Estimated by a model fitted to DFT

Compound	Functional	Remark	Result
ScPd3(100) (Pm-3m) on a LiI(100) (Fm-3m) substrate	ML-predicted r2SCAN+rVV10	this method failed a lab check: work of separation	work of interfacial separation 0.85 J/m²
P42/mmc PtS(112) on Pnma Ca2Ge(001)	ML-predicted r2SCAN+rVV10	-	work of interfacial separation 2.47 J/m²
R-3m Ti5Al2C3(0001) on P4/nmm LaOF(101)	ML-predicted r2SCAN+rVV10	this method failed a lab check: work of separation	work of interfacial separation 1.58 J/m²
LaSF(001) (P4/nmm) on a MgTa2O6(100) (P4_2/mnm) substrate	ML-predicted r2SCAN+rVV10	-	work of interfacial separation 0.94 J/m²
Y(0001) bonded to TiAl-terminated Ti3AlC(111)	ML-predicted r2SCAN+rVV10	this method has passed no lab check, and failed one on pairs that react	work of separation (WoS) 2.82 J/m²
P4/nmm TaMoN(001) on Fm-3m Rh(100)	ML-predicted r2SCAN+rVV10	-	work of interfacial separation 3.1 J/m²
I4/mcm Mo5Si3(110) on Pbam Y4C5(010)	ML-predicted r2SCAN+rVV10	-	work of interfacial separation 3.62 J/m²
Pt3Ge(101) (I4/mcm) on a Hf3AlN(001) (Cmcm) substrate	ML-predicted r2SCAN+rVV10	-	work of interfacial separation 4.45 J/m²
PaAs(100) (Fm-3m) on a LaRh(010) (Cmcm) substrate	ML-predicted r2SCAN+rVV10	-	work of interfacial separation 2.03 J/m²
P4/mmm MnPt(001) on Pm-3m ScPt3(100)	ML-predicted r2SCAN+rVV10	-	work of interfacial separation 5.35 J/m²
Pd3S(001) (Cmcm) on a ThNiSn(110) (F-43m) substrate	ML-predicted r2SCAN+rVV10	this method failed a lab check: work of separation	work of interfacial separation 3.14 J/m²
YCu5(0001) (P6/mmm) on a Na(111) (Im-3m) substrate	ML-predicted r2SCAN+rVV10	-	work of interfacial separation 1.36 J/m²
AuI(001) (P4_2/ncm) on a Ca4Al6O13(100) (I-43m) substrate	ML-predicted r2SCAN+rVV10	-	work of interfacial separation 0.3 J/m²
BaHI(001) (P4/nmm) on a SrZnO2(101) (Pnma) substrate	ML-predicted r2SCAN+rVV10	-	work of interfacial separation 0.28 J/m²
Ti2AlN(0001) (P6_3/mmc) on a Ta2N(0001) (P-31m) substrate	ML-predicted r2SCAN+rVV10	-	work of interfacial separation 6.35 J/m²
CrO2(110) (P4_2/mnm) on a TmTl(111) (Pm-3m) substrate	ML-predicted r2SCAN+rVV10	-	work of interfacial separation 3.45 J/m²